C22H18Cu4I4N4S2 (space group P-1); ML-r²SCAN+rVV10; shear elastic modulus 7 GPa
NaZr2N3 (space group P-3m1); ML-r²SCAN; shear elastic modulus 88 GPa
Sm3Y3WO12 (space group C2); ML-r²SCAN; static εr 19
amorphous Al18.6Hf10.9Si6.9O63.6; ML-r²SCAN+rVV10 (remark: a learned potential made the glass); formation energy -3.3 eV atom⁻¹
Mg2HgSe3 (space group P-4m2), 300 K; ML-r²SCAN+rVV10; phonon thermal conductivity of the isotopically pure crystal 1.9 W/mK
TiN(110) contact to phosphorene monolayer; ML-r²SCAN+rVV10; unrelaxed work of adhesion 2.0 J/m²
SiGe(001)/NbSn2 interface; ML-r²SCAN with HSE06 band edges (remark: this method failed a lab check); electron barrier height 0.7 eV
HfIn2 (space group I41/amd), (In_Hf + Hf_In) defect complex, charge: 0; ML-r²SCAN; ΔE for site exchange of a nearby atom pair 1.6 eV
amorphous Ta21.6Bi9.7O68.7; ML-r²SCAN+rVV10 (remark: a learned potential made the glass); dens. 8.1 g/cm^3
Mg8Te7MoSe3 (space group Pc), at 300 K; ML-r²SCAN; phonon thermal conductivity of the isotopically pure crystal 4 W/mK
amorphous InGeTeSe (atomic ratio In:Ge:Te:Se = 6:41:17:36); ML-r²SCAN with HSE06's shift (remark: a learned potential made the glass; this method failed a lab check); predicted Tauc optical gap 0.7 eV
Cs2TiGe3O9 (space group Cm); ML-HSE06, on the structure from r²SCAN; high-frequency dielectric constant (HSE06) 3.1
amorphous La19P15O66; ML-r²SCAN+rVV10 (remark: a learned potential made the glass); dens. 4.9 g/cm^3
(11-20)-oriented NaRuO3 surface (space group R-3c); ML-r²SCAN; E_vac − E_VBM 5.8 eV
amorphous Sn18.2Zn15.8Ga5.5O60.5; ML-r²SCAN+rVV10 (remark: a learned potential made the glass); Young's modulus E 117 GPa
Co8NiS8 (space group Fm-3m), neutral point defect V_Co, in the cobalt-rich limit; ML-r²SCAN; formation enthalpy 0.6 eV